Task: estimate the ML-r²SCAN result for amorphous 80Sc$_{2}$O$_{3}$-15Ta$_{2}$O$_{5}$-5Al$_{2}$O$_{3}$ (mol%) (remark: a learned potential made the glass).
Answer: ε$_{s}$ 20.5

Task: estimate the ML-r²SCAN result for amorphous 74.1In$_{2}$O$_{3}$-21.4GeO$_{2}$-4.5Y$_{2}$O$_{3}$ (mol%) (remark: a learned potential made the glass).
Answer: ε$_{s}$ 15.5

Q: What does ML-r²SCAN give for amorphous 58HfO$_{2}$-18.3Y$_{2}$O$_{3}$-23.7SiO$_{2}$ (mol%) (remark: a learned potential made the glass)?
A: The ε$_{s}$ is 15.6.

Task: estimate the ML-r²SCAN result for amorphous Ge13Se81S6 (remark: a learned potential made the glass).
Answer: ε$_{s}$ 7.7